Predictions of a model fitted to DFT for real and hypothetical materials (not calculations)

With ML-r2SCAN, we obtain for Pd3Tl (I4/mmm, #139) a longitudinal sound speed of 4.0 km/s.